Approximate values from a learned model for known or invented materials (not calculations):

| Compound | Functional | Remark | Mass density [g/cm3] |
|---|---|---|---|
| amorphous 61.1SiO2·29.2Sc2O3·9.7P2O5 | ML-r2SCAN+rVV10 | a learned potential made the glass | 2.9 |
| a-(ZrO2)0.39(TeO2)0.33(TiO2)0.28 | ML-r2SCAN+rVV10 | a learned potential made the glass | 5.0 |
| amorphous 55.3SnO2·17.6Ga2O3·27.1ZnO | ML-r2SCAN+rVV10 | a learned potential made the glass | 6.1 |
| amorphous 84.4SiO2·10.4Lu2O3·5.2B2O3 | ML-r2SCAN+rVV10 | a learned potential made the glass | 3.3 |
| amorphous Mo68Mg20Nb12 oxide | ML-r2SCAN+rVV10 | a learned potential made the glass | 4.6 |
| amorphous 58.2GeO2·23.4Sc2O3·18.4La2O3 | ML-r2SCAN+rVV10 | a learned potential made the glass | 4.9 |
| a-Zr0.82Al0.18O1.015N0.596 | ML-r2SCAN+rVV10 | a learned potential made the glass | 5.2 |
| amorphous 69TiO2·18WO3·13GeO2 | ML-r2SCAN+rVV10 | a learned potential made the glass | 4.5 |
| amorphous 28.4Al2O3·50.7SnO2·12.7In2O3·8.2Ga2O3 | ML-r2SCAN+rVV10 | a learned potential made the glass | 5.4 |
| amorphous Ti45B26W29 | ML-DFT-r2SCAN | a learned potential made the glass | 9.3 |
| amorphous 81.8ZnO·13.6In2O3·4.5WO3 | ML-r2SCAN+rVV10 | a learned potential made the glass | 6.1 |
| amorphous Si80Sr20 oxynitride with 35% N | ML-r2SCAN+rVV10 | a learned potential made the glass | 3.1 |
| amorphous Co70Ti19B11 alloy | ML-DFT-r2SCAN | a learned potential made the glass | 7.7 |
| amorphous 58SrO·42ZrO2 | ML-r2SCAN+rVV10 | a learned potential made the glass | 4.7 |
| a-Te51Se49 | ML-r2SCAN+rVV10 | a learned potential made the glass | 5.2 |
| amorphous Si41Al37Y22 oxynitride with 18% N | ML-r2SCAN+rVV10 | a learned potential made the glass | 3.4 |